Learned estimates of DFT results (not simulated directly)

With ML-r²SCAN+rVV10, we obtain for a-Bi₀.₉Y₀.₀₅Zr₀.₀₅O₀.₇₃₁N₀.₅₂₉ (remark: a learned potential made the glass) a tensile modulus of 48.2 GPa. With ML-r²SCAN with HSE06 band edges, we obtain for Ga vacancy in Na2Ga2Te3 (space group R32) (in the growth that favours it most) (remark: further charges may be stable) a formation energy for EF in the middle of the band gap of 1.04 eV. With ML-DFT-r2SCAN, we obtain for HgP₃Th₂ (space group No. 187) a ΔHf of -1.11 eV/atom. Calculations on amorphous 56.6Al₂O₃-32.1Y₂O₃-11.3TeO₂ (mol%) with ML-r²SCAN with HSE06's shift (remark: a learned potential made the glass; this method failed a lab check) yield a predicted Eg (Tauc) of 4.94 eV. With ML-r²SCAN+rVV10 with HSE06 band edges, we obtain for P63/mmc Nb2AlC(0001) on Fd-3m C(100) (remark: this method failed a lab check) an electron Schottky barrier of 4.20 eV. With ML-DD-RSH-CAM, we obtain for Gd substituting for Cs in CsS₃Ta (space group No. 4) (remark: further charges may be stable; 4f levels left out) a (1+/0) thermodynamic transition level above the valence band edge of 2.16 eV. Calculations on cubic LaN (100) grown on cubic YN (100) with ML-r²SCAN+rVV10 (remark: this method failed a lab check) yield a W_sep of 0.96 J/m2. With an ML model of a learned potential, we obtain for a-S₃₂Ge₂₂Si₁₆Se₃₀ a ρ of 3.10 g/cm^3. Calculations on a-As₁₃Se₄₂Te₄₅ with an ML model of a learned potential yield a ρ of 5.03 g/cm^3. With ML-DFT-HSE06, we obtain for Br₅CsK₂Pb (space group No. 71) a predicted band-gap energy of 3.43 eV. With ML-r²SCAN+rVV10, we obtain for a GdMg₂Pr(110) slab (space group No. 123) a specific surface energy of 1.03 J/m2. With ML-r²SCAN+rVV10 with HSE06 band edges, we obtain for cubic TiPtSn (110)/cubic MgAl₂O₄ (110) a valence band offset ΔEv (positive if lower in MgAl₂O₄) of 3.86 eV. Calculations on Hf₂La₃O₉Rb (space group No. 11) with ML-DFT-HSE06 yield a predicted band-gap energy of 5.23 eV. With ML-DFT-r2SCAN, we obtain for ScMgAg4 (space group Cmmm) a plasma frequency of 5.07 eV. Calculations on the LaInO₃ (100)/Fe (110) interface with ML-r²SCAN+rVV10 (remark: this method failed a lab check) yield a W_sep of 2.26 J/m2. With ML-r²SCAN+rVV10, we obtain for AsCoCs₄F₃Zn (space group No. 166) a predicted band-gap energy of 0.43 eV. With ML-DFT-r2SCAN, we obtain for CoSiTa (space group No. 216) an incompressibility of 220 GPa. Calculations on an AgRe₃Y₂(110) slab (space group No. 87) with ML-DFT-r2SCAN yield an E_vac − EF of 3.20 eV. With ML-r²SCAN+rVV10, we obtain for Bi₂Hf₄InNi₂ (space group No. 194) a ΔHf of -0.33 eV/atom. Calculations on Sn substituting for In in AlIn₃O₆ (space group No. 148) (at the defect's most favorable μ limit) with ML-r²SCAN with HSE06 band edges (remark: further charges may be stable) yield a formation energy for EF in the middle of the band gap of -1.22 eV. With ML-r²SCAN with HSE06 band edges, we obtain for interstitial Sn in MgSn2O3 (space group Pnma) (in the growth that favours it most) (remark: further charges may be stable) a formation energy for EF in the middle of the band gap of 4.43 eV. Calculations on NiSiO3 (space group Pnnm) with ML-r²SCAN+U yield an incompressibility of 119 GPa. With ML-DFT-r2SCAN, we obtain for IrLa₃Pt₂ (space group No. 12) an incompressibility of 77 GPa. With ML-DFT-r2SCAN, we obtain for Ca₃Ge₄MgO₄Se₈ (space group No. 2) a total (electronic + ionic) dielectric constant of 12.8.